Learned estimates of DFT results for materials that may not exist (not simulated directly)

- glassy antimony-selenium-sulfur (42 at.% Sb, 13 at.% Se and 45 at.% S): ML-DFT (r2SCAN) (remark: a learned potential made the glass) static dielectric constant 23
- Bi(0001) bonded to Hf-terminated orthorhombic perovskite-structured SrHfO3(101): ML-r²SCAN+rVV10 (remark: this method failed a lab check) work of separation 0.5 J/m²
- AuPb2 on Ge(111): ML-DFT (r2SCAN) interface energy 0.5 J/m²
- monoclinic ScLaFeWO6 (Pc, #7): ML-r²SCAN+U (remark: without LO-TO splitting) highest zone-center phonon 720 cm-1
- PbSnxTi1−xO3 (x = 0.5)/SrxCa1−xHfO3 (x = 0.5) on LSAT(001): an ML model of a dielectric-dependent hybrid+SOC (remark: this method failed a lab check) electron barrier from the first layer into the second 2.2 eV
- Cu(111) bonded to Sr-terminated orthorhombic perovskite-structured SrHfO3(010): ML-r²SCAN+rVV10 with HSE06 band edges electron barrier 2.7 eV
- Zn0.875Mg0.125S0.9375Te0.0625/ZnS1−xTex (x = 0.5) on Al0.5625Ga0.4375P(001): ML-HSE06+SOC (remark: this method failed a lab check) hole barrier from the first layer into the second -1.0 eV
- (100)-oriented orthorhombic Fr2AuAs surface (Cmcm, #63): ML-r²SCAN+rVV10 ionization potential 1.5 eV
- rhombohedral Mg2AuN (R-3m, #166): ML-DFT (r2SCAN) estimated band gap 0.0 eV
- orthorhombic Sr2InGaTe5 (Cmc2_1, #36): ML-hybrid DFT (HSE06) estimated band gap 1.2 eV
- amorphous La45Si31Al17Ta7 oxide: ML-r²SCAN+rVV10 (remark: a learned potential made the glass) Young's modulus 83 GPa
- rhombohedral ZrYMg2Au4 (R-3m, #166): ML-DFT (r2SCAN) formation energy -0.7 eV/atom
- glassy indium-antimony-tellurium (10 at.% In, 28 at.% Sb and 62 at.% Te): ML-r²SCAN+rVV10 (remark: a learned potential made the glass) Young's modulus 22 GPa
- trigonal CuRh2IrSn6 (P-31m, #162): ML-DFT (r2SCAN) formation energy -0.3 eV/atom
- glassy Sn-Al-Zn-Ge-O (cation ratio Sn:Al:Zn:Ge = 35:32:29:4): ML-DFT (r2SCAN) (remark: a learned potential made the glass) static dielectric constant 12
- tetragonal FeMnPd2 (P4/mmm, #123): ML-DFT (r2SCAN) shear modulus 68 GPa